Co3RuB5 in I4_1/amd, tetragonal / ML-r²SCAN / shear modulus G 134 GPa
(10-14) RbMnH3 surface in R-3m, rhombohedral / ML-r²SCAN / ionization potential (IP) 2.63 eV
amorphous Ta67Si24Nb9 oxide / ML-r²SCAN+rVV10 (remark: a learned potential made the glass) / Young's modulus 81 GPa
BaFeN3 in P-1, triclinic, at 300 kelvin / ML-r²SCAN / isotopically pure lattice thermal conductivity 2.41 W/m-K
HoSn3Ti7 in R-3c, rhombohedral / ML-r²SCAN / bulk modulus B0 103 GPa
K2MgCrF6 in I4/mmm, tetragonal / ML-HSE / high-frequency dielectric constant ε∞ 2.10
Cu2Al2TeS3 in C2, Cl on S's site / ML-r²SCAN with HSE06 band edges (remark: further charges may be stable) / (1-/0) charge transition level above the VBM 2.09 eV
Pmmm KAuO2(010) on Fm-3m Au(110), fit 2 / ML-r²SCAN+rVV10 (remark: this method failed a lab check) / interface separation energy 0.56 J/m^2
MgTi4Mn2 in Pm-3n / ML-r²SCAN / ħω_p 2.46 eV
Si16C17 in Pcca, orthorhombic / ML-r²SCAN / effective mass of electrons 0.44 m_0
Ga2SeS4 in I4/m, tetragonal, gallium–selenium anti-site defect pair, charge: 0 / ML-r²SCAN+rVV10 / site-exchange energy for two neighboring atoms 2.71 eV
SnS2 in P-3m1, Mg on Sn's site / ML-r²SCAN+rVV10 with HSE06 band edges (remark: further charges may be stable) / (0/1+) charge transition level above the VBM 0.56 eV